# Neural-network predictions for materials that may not exist (not simulated directly)

When Eu2PbSi2O7 (P-421m) is calculated with ML-r2SCAN, the zero-point vibrational energy (ZPVE) is 70.3 meV atom⁻¹. We ran ML-r2SCAN on NaCa3BiO6 (P6_3) and found that its hydrostatic bulk modulus is 90 GPa.